Compound & Space group & System & Method & Remark & Result \\
\hline
ScMo2C3 & P63/mmc & - & ML-r2SCAN & - & shear modulus 174 GPa \\
amorphous SiScOxNy (Si:Sc = 58:42, O:N = 61:39) & - & - & ML-r2SCAN & a learned potential made the glass & formation energy -2.4 eV/atom \\
VN(100)/1L-SnS junction & - & - & ML-r2SCAN+rVV10 & - & unrelaxed work of separation 0.7 J/m² \\
TiIr3 on GaP(110) & - & - & ML-r2SCAN & - & interface energy 0.6 J/m² \\
Zn4CuIn3(103) surface & P4/mmm & - & ML-r2SCAN & - & work function 4.2 eV \\
amorphous HfO2–largely disordered Ni3Zr interface, with 4.5 interfacial O atoms per nm² & - & - & ML-r2SCAN & a learned potential made the glass & unrelaxed work of separation 3.7 J/m² \\
CsRbGeS3 & C2/m & neutral S vacancy, S-rich & ML-r2SCAN+rVV10 & - & formation energy 1.6 eV \\
RbPt2IrSe6 & P-31m & Rb vacancy & ML-HSE06 & further charges may be stable & transition level above valence band (+1/0) 0.0 eV \\
Nb3Pt/c-BN(001) interface & - & - & ML-r2SCAN with HSE06 band edges & this method failed a lab check & electron barrier 3.5 eV \\
YIrGe2 & Immm & Y–Ir antisite pair, charge: 0 & ML-r2SCAN & - & energy to exchange two nearby atoms 3.7 eV \\
Mn2PO4F3 & P2/m & - & ML-r2SCAN+U & - & hole mass 8 m_e \\
La12ZrCo7 & R-3 & - & ML-r2SCAN & - & formation energy 0.1 eV/atom \\
Y2PtSi3(10-12) surface & P6/mmm & - & ML-r2SCAN & - & work function 3.9 eV \\
Zn2Ga2Te2S3 & P-3m1 & - & ML-r2SCAN+rVV10 & - & mean lattice thermal conductivity with one isotope of each element at 300 K by the Boltzmann equation in r2SCAN 3.2 W/(m K) \\
Zn2V2O7 (zinc pyrovanadate) & P1 & - & ML-r2SCAN+U and HSE06 & - & static dielectric constant 12 \\
Sb(0001) on ZrO2(110) (polar orthorhombic hafnia structure) & - & - & ML-r2SCAN+rVV10 & this method failed a lab check & work of separation 0.5 J/m² \\
Ag2HgThTi4O12 & Immm & point defect Va_O & ML-HSE06 & further charges may be stable & transition level above valence band (0/-1) 2.3 eV \\
MgSn2O5 & P1 & point defect Va_O & ML-HSE06 & further charges may be stable & transition level above valence band (+1/0) 2.6 eV \\
GeNb4Se8 & Cm & Ge and Nb on each other's sites, charge: 0 & ML-r2SCAN & - & energy to exchange two nearby atoms 2.0 eV \\
Rb2KInCl6 & Fm-3m & - & ML-r2SCAN+rVV10 & - & electron effective mass 0.5 m_e \\
Sb(0001) on SnO2(110) & - & - & ML-r2SCAN+rVV10 & this method failed a lab check & work of separation 0.7 J/m² \\
Sr6Ag5 & Immm & neutral point defect Va_Sr, under strontium-rich conditions & ML-r2SCAN & - & formation energy 1.2 eV \\
Ag2PbMgO4 & Immm & - & ML-r2SCAN & - & bulk modulus 109 GPa \\
Bi (bismuth) & R-3m & isolated Si solute atom & ML-r2SCAN+rVV10 & - & heat of solution from its element 1.2 eV \\